Predictions of a model fitted to DFT for real and hypothetical materials (not calculations):

compound & symmetry & method & bulk resistivity at room temperature [μΩ-cm] \\
\hline
Sc$_3$GeN & Pm$\bar{3}$m & ML-DFT (r2SCAN) & 35.1 \\
Ir3B2 & R-3c & ML-DFT (r2SCAN) & 18.4 \\
Ni$_2$LaP$_2$ & I4/mmm & ML-DFT (r2SCAN) & 39.2 \\
WZr$_2$H & R$\bar{3}$m & ML-DFT (PBEsol) & 27.4 \\
ZrSiS & P4/nmm & ML-DFT (r2SCAN) & 20.7 \\
RhZn$_2$Sc & Cmcm & ML-DFT (r2SCAN) & 30.2 \\
Bi$_8$Ni$_3$Sr$_4$ & P$\bar{4}$m2 & ML-DFT (r2SCAN) & 48 \\
LiUCo2B8 & Pmc21 & ML-DFT (PBEsol) & 67 \\
PtWP$_2$ & P6$_3$/mmc & ML-PBEsol + SOC & 28.4 \\
GaHf$_4$N$_2$ & Cmcm & ML-DFT (r2SCAN) & 37.6 \\
Al$_4$Zn$_4$MgPrGe$_4$ & P3m1 & ML-DFT (r2SCAN) & 20.3 \\
Rh$_3$Sr & R32 & ML-DFT (r2SCAN) & 90 \\